{"formula": "Nb3CuC2", "sg": "P6_3/mmc", "case": "interchange of one Cu atom and one Nb atom, charge: 0", "xc": "ML-r2SCAN", "energy to exchange two nearby atoms [eV]": 2.8}
{"formula": "Ru", "sg": "Im-3m", "case": "dilute Pt solute", "xc": "ML-r2SCAN", "heat of solution from its element [eV]": 0.0}
{"formula": "Mo2OsIrN", "sg": "Pmma", "xc": "ML-r2SCAN", "formation energy [eV per atom]": -0.3}
{"formula": "BaCdBiClO6 (1 1 0) surface", "sg": "F-43m", "xc": "ML-r2SCAN", "ionization potential [eV]": 5.6}
{"formula": "PbY2ZrO6", "sg": "C2", "xc": "ML-HSE06", "electronic permittivity": 4.4}
{"formula": "β-Al1.25Ga0.75O3/β-Al0.5In0.5GaO3 on β-Al0.5Ga1.5O3(−201)", "xc": "an ML model of a dielectric-dependent hybrid + spin-orbit coupling", "remark": "this method failed a lab check", "hole barrier from the first layer into the second [eV]": -0.7}
{"formula": "Sr in the Ag matrix (T = 600 K)", "xc": "ML-r2SCAN", "free energy of segregation to grain boundaries [eV]": -0.9}
{"formula": "In0.5625Ga0.4375P/Hg0.0625Cd0.9375S heterostructure on a (001) GaAs substrate", "xc": "ML-HSE06 + spin-orbit coupling", "remark": "this method failed a lab check", "electron barrier from the first layer into the second [eV]": -0.7}
{"formula": "YSnSb4Te4", "sg": "R-3m", "xc": "ML-r2SCAN", "resistivity at 300 K [μΩ cm]": 122}
{"formula": "SrNiIn4", "sg": "Cmcm", "case": "interchange of one In atom and one Ni atom, charge: 0", "xc": "ML-r2SCAN", "energy to exchange two nearby atoms [eV]": 1.5}
{"formula": "Al4P2O9", "sg": "P2_1/c", "xc": "ML-r2SCAN", "remark": "without LO-TO splitting", "highest zone-center phonon frequency [cm⁻¹]": 1127}
{"formula": "trigonal SrMg2Bi2(0001) contacted by cubic NiAl(111)", "xc": "ML-r2SCAN+rVV10 with HSE06 band edges", "remark": "this method failed a lab check", "electron barrier [eV]": 0.5}